Learned estimates of DFT results for possibly hypothetical materials (not first-principles results)

We ran ML-DFT (r2SCAN) on RbDyS$_{2}$O$_{8}$ in Pnna and found that its m$_{e}$*[001] is 5.1 mₑ.
We ran ML-DFT (r2SCAN) on MoSc$_{2}$Si in Fm$\bar{3}$m and found that its ρ·λ is 14.3 ×10⁻¹⁶ Ω m².
We ran ML-r2SCAN+rVV10 on PdCa$_{2}$Sb$_{3}$ in Pmm2 and found that its imaginary dielectric function ε$_{2}$ (interband only) at 0.5 eV is 24.5.
When FeZr$_{3}$B$_{4}$ in Pmmm is calculated with ML-DFT (r2SCAN), the Debye characteristic temperature is 695 K.
We ran ML-DFT (r2SCAN) on Ni$_{3}$LaSr$_{2}$O$_{7}$ in Pmmm and found that its largest atomic magnetic moment is 1.31 μB.
We ran ML-r2SCAN+rVV10 and r2SCAN on PtY$_{2}$Se$_{4}$ in P$\bar{1}$ and found that its maximum polar-mode LO frequency ω$_{LO}$ is 253 cm^-1.
We ran ML-r2SCAN+U+rVV10 on Co$_{3}$Cr$_{2}$H$_{5}$O$_{10}$ in P3 and found that its d ln M/d ln V is 0.14.
We ran ML-DFT (r2SCAN) on Fe$_{2}$SrS$_{4}$ in Pnnm and found that its C$_{12}$ is 25 GPa.
We ran ML-r2SCAN+rVV10 shifted to the HSE06 gap on Y(SH)S in Pnma and found that its threshold energy for direct absorption of 10 per micrometer is 4.26 eV.
When Ba3InSiIrO9 in P63mc is calculated with ML-DFT (r2SCAN), the F$_{vib}$ including zero-point energy at 100 K is 57.4 meV/atom.
We ran ML-DFT (r2SCAN) on Na$_{4}$Te$_{2}$F in Cmcm and found that its maximum plasma frequency is 4.66 eV.
When GaLiTeO in Cc is calculated with ML-r2SCAN shifted to the HSE06 gap, the V$_{d}$ is 10.4.
When amorphous C60H40 at 2.551 g/cm³ is calculated with ML-r2SCAN+rVV10 (remark: a learned potential made the glass), the average bond distance is 1.498 angstrom.
We ran ML-DFT (r2SCAN) on the (010) facet of W$_{6}$HfRb$_{8}$O$_{24}$ in C2/m and found that its estimated surface bandgap E$_{g}$ is 4.61 eV.
We ran ML-DFT (r2SCAN) on AcTc2 in P63/mmc and found that its ratio of absorption cross-section to particle volume for a small sphere suspended in water at wavelengths of 400 to 700 nm is 10.6 μm²/μm³.
We ran ML-r2SCAN+rVV10 on CdB$_{10}$P$_{2}$H$_{8}$Br$_{2}$ in Cmmm and found that its ΔE to next CB is 0.18 eV.
When Zr$_{5}$Ge$_{3}$N in P6$_{3}$/mcm is calculated with ML-DFT (r2SCAN), the imaginary dielectric function ε$_{2}$ (interband only) at 1.5 eV is 17.8.
We ran ML-DFT (r2SCAN) on BaCaAlTaO6 in F-43m and found that its volume per atom is 11.9 A^3/atom.
We ran ML-r2SCAN+rVV10 on AsHf$_{7}$Si$_{7}$BO$_{32}$ in Pmm2 and found that its density ρ is 6.37 g cm⁻³.
When Ag$_{12}$Cu$_{2}$Ba$_{5}$Rb$_{3}$ in Pnnm is calculated with ML-DFT (r2SCAN) (remark: probably metallic, and in good metals electrons carry most of the heat), the theoretical minimum κ$_{L}$ is 0.324 W/(m K).
We ran ML-DD-RSH-CAM on a lithium substitutional on magnesium (Li$_{Mg}$) in Sr$_{2}$MgC$_{6}$O$_{6}$V$_{6}$ in R$\bar{3}$ (remark: further charges may be stable) and found that its acceptor level (0/-) below E$_{c}$ is 1.40 eV.
We ran ML-r2SCAN+rVV10 shifted to the HSE06 gap on Sc$_{4}$La$_{3}$SrTe$_{9}$As$_{3}$P$_{4}$ in C2/c and found that its threshold energy for direct absorption of 1 per micrometer is 1.38 eV.
We ran ML-DFT (r2SCAN) on CdAl4Sb4S in R3m and found that its net magnetic moment μ is 0.000 μB/atom.
When GaSi3C3N in Cm is calculated with ML-DFT (r2SCAN), the volume per atom is 10.4 A^3/atom.
We ran ML-DFT (r2SCAN) on La$_{2}$K$_{2}$As$_{3}$HO$_{8}$ in P$\bar{1}$ and found that its ΔE to next CB is 0.20 eV.
We ran ML-DFT (r2SCAN) on Be$_{3}$Hf in R$\bar{3}$m and found that its Debye characteristic temperature is 584 K.
We ran ML-DFT (r2SCAN) on BaSr2LaZn2 in Pm and found that its ρλ figure of merit along the worst transport axis is 62 ×10⁻¹⁶ Ω m².
When Hf3ZrSc3Sb in P-62m is calculated with ML-DFT (r2SCAN), the imaginary dielectric function ε$_{2}$ (interband only) at 5 eV is 7.62.
We ran ML-r2SCAN with spin–orbit coupling on RbBaSeBr in I4/m and found that its conduction-band spin splitting Δ$_{c}$ is 0.0 meV.
We ran ML-DFT (r2SCAN) on SrSm4O6F2 in P-1 (at 300 K) and found that its 90% quantile of the κ$_{L}$-weighted phonon frequency distribution is 172 cm^-1.
We ran ML-r2SCAN+rVV10 on Ba$_{2}$SeF$_{2}$ in I4/mmm and found that its Debye characteristic temperature from the first moment of the phonon spectrum is 296 K.
When the interface between Cd(0001) and B-ended aluminium diboride-structured VB$_{2}$(0001) is calculated with ML-r2SCAN+rVV10 (remark: this method failed a lab check), the θ$_{c}$ is 0 degrees.